Estimated by a model fitted to DFT

Task: estimate the ML-estimated HSE06 result for a defect pair of a substitutional Ga impurity at the In site and a substitutional Se impurity at the P site in ZB InP.
Answer: binding energy (positive if they attract) (Fermi level at mid-gap) -0.01 eV

Task: estimate the ML-estimated HSE06 result for a defect pair of a substitutional Mg impurity at the Ga site and a substitutional Sc impurity at the Ga site in beta-Ga<sub>2</sub>O<sub>3</sub> (C2/m).
Answer: binding energy (positive if they attract) (between neutral defects) 0.06 eV

Task: estimate the ML-estimated HSE06 result for a defect pair of a substitutional Ba impurity at the Si site and the H interstitial in sinoite (Si<sub>2</sub>N<sub>2</sub>O).
Answer: binding energy (positive if they attract) (between neutral defects) 4.8 eV

Task: estimate the ML-HSE06 result for Ca on Mo's site next to Zr on Mo's site in 2H-MoS2 (P63/mmc) (remark: shallow levels aren't counted).
Answer: transition level above valence band (0/-1) 0.04 eV

Q: What does estimated r²SCAN give for Hf diffusing interstitially in wurtzite BeO (P6<sub>3</sub>mc) (4+ charge state)?
A: The migration barrier is 2.69 eV.

Task: estimate the ML-estimated HSE06 result for Ba on C's site next to interstitial O in 4H-SiC (P63mc) (remark: shallow levels aren't counted).
Answer: transition level below conduction band (+1/0) 1.95 eV

Q: What does surrogate r²SCAN give for Co diffusing interstitially in zinc blende ZnSe (F-43m) (1+ charge state)?
A: The migration barrier is 0.43 eV.

Task: estimate the ML-estimated HSE06 result for Li on Ge's site next to Zr on Ge's site in rutile GeO2 (P42/mnm) (remark: shallow levels aren't counted).
Answer: transition level above valence band (-1/-2) 1.51 eV

Task: estimate the ML-HSE06 result for a defect pair of a substitutional C impurity at the Al site and a substitutional Na impurity at the Al site in sapphire (Al<sub>2</sub>O<sub>3</sub>).
Answer: binding energy (positive if they attract) (C_Al(+1) + Na_Al(-1) → C_Al–Na_Al(0)) 1.76 eV

Task: estimate the ML-predicted HSE06 result for a defect pair of a substitutional Cl impurity at the O site and a substitutional Nb impurity at the Ti site in anatase (TiO<sub>2</sub>).
Answer: binding energy (positive if they attract) (Cl_O(+1) + Nb_Ti(+1) → Cl_O–Nb_Ti(+2)) -0.29 eV

Task: estimate the ML-HSE06 result for Sn on Zr's site next to Ta on Zr's site in monoclinic ZrO2 (P21/c).
Answer: binding energy (positive if they attract) (Sn_Zr(-2) + Ta_Zr(+1) → Sn_Zr–Ta_Zr(-1)) 0.47 eV

Task: estimate the ML-r²SCAN result for Sb diffusing interstitially in rock salt MgO (Fm-3m) (3+ charge state).
Answer: migration barrier 2.17 eV

Q: What does surrogate HSE06 give for Li on Si's site next to interstitial K in alpha-quartz SiO2 (P3221)?
A: The binding energy (positive if they attract) (Li_Si(0) + K_i(+1) → Li_Si–K_i(+1)) is 1.83 eV.

Task: estimate the ML-estimated HSE06 result for a defect pair of a substitutional Sc impurity at the Al site and the O interstitial in wurtzite AlN (P6<sub>3</sub>mc) (remark: shallow levels aren't counted).
Answer: transition level above valence band (0/-2) 2.99 eV

Task: estimate the ML-estimated HSE06 result for a defect pair of a substitutional Li impurity at the In site and the H interstitial in bixbyite In<sub>2</sub>O<sub>3</sub> (Ia-3).
Answer: binding energy (positive if they attract) (Li_In(-1) + H_i(+1) → Li_In–H_i(0)) 1.19 eV

Q: What does surrogate HSE06 give for vacancy-mediated Cu diffusion on the C sublattice in diamond-cubic C (Fd-3m) (1+ charge state)?
A: The migration barrier is 6.35 eV.

Q: What does ML-HSE06 give for a defect pair of a substitutional La impurity at the Zr site and a substitutional Li impurity at the Zr site in monoclinic ordered Hf<sub>0.5</sub>Zr<sub>0.5</sub>O<sub>2</sub> (Pc) (long-range-ordered alloy)?
A: The binding energy (positive if they attract) (La_Zr(-1) + Li_Zr(-1) → La_Zr–Li_Zr(-2)) is 0.67 eV.

Task: estimate the ML-estimated HSE06 result for a defect pair of a substitutional Ag impurity at the W site and the H interstitial in tungstenite (WS<sub>2</sub>) (P6<sub>3</sub>/mmc) (remark: shallow levels aren't counted).
Answer: transition level above valence band (0/-1) 0.37 eV

Q: What does ML-r²SCAN give for Pd diffusing interstitially in zinc blende CdTe (F-43m) (2+ charge state)?
A: The migration barrier is 0.59 eV.

Q: What does ML-predicted HSE06 give for S on Ge's site next to interstitial Cr in diamond-cubic Ge (Fd-3m)?
A: The binding energy (positive if they attract) (Fermi level at the valence band's top) is 0.54 eV.

Task: estimate the ML-predicted HSE06 result for a defect pair of a substitutional P impurity at the In site and a substitutional Zr impurity at the In site in monoclinic ZnGaInO<sub>4</sub> (P2/m) (long-range-ordered alloy).
Answer: binding energy (positive if they attract) (P_In(+2) + Zr_In(+1) → P_In–Zr_In(+3)) -0.19 eV

Q: What does surrogate HSE06 give for a defect pair of a substitutional Sn impurity at the Ga site and a substitutional Sr impurity at the Ga site in wurtzite GaN (P6<sub>3</sub>mc)?
A: The binding energy (positive if they attract) (Sn_Ga(+1) + Sr_Ga(0) → Sn_Ga–Sr_Ga(+1)) is 0.13 eV.

Q: What does ML-HSE06 give for a defect pair of a substitutional As impurity at the O site and a substitutional Zn impurity at the Sn site in rutile SnO<sub>2</sub> (remark: shallow levels aren't counted)?
A: The transition level above valence band (-1/-2) is 2.74 eV.

Task: estimate the surrogate HSE06 result for a defect pair of a substitutional Sn impurity at the Zn site and a substitutional W impurity at the Zn site in cubic ZnTe (F-43m).
Answer: binding energy (positive if they attract) (Sn_Zn(+2) + W_Zn(+1) → Sn_Zn–W_Zn(+3)) -0.43 eV